At the ML-HSE06 on a learned potential's paths level, migration of the Zn vacancy in zinc selenate (P2/c) (ion charge: 2, path: the easiest) shows an Em of 1.03 eV.
At the ML-r²SCAN level, the V–Hf antisite pair in Hf₈V₄Si₇B (Cmce) (charge: 0) shows a formation energy of a close antisite pair of 1.21 eV.